Rough figures, taken from calculations and perturbed at random

monoclinic HfO2, defect pair of yttrium substituting for hafnium and an interstitial lithium atom by approximate DFT-HSE06 → binding energy (positive if they attract) (Y_Hf(-1) + Li_i(+1) → Y_Hf–Li_i(0)) 0.13 eV